# Surrogate-model predictions

We ran ML-r2SCAN+rVV10 on CoS3Y4 (Cmmm, no. 65) and found that its DOS at EF is 0.374 per eV per atom.

We ran ML-r2SCAN meta-GGA on BCr2Fe3SnTa10 (Cm, no. 8) and found that its DOS at EF is 0.585 per eV per atom.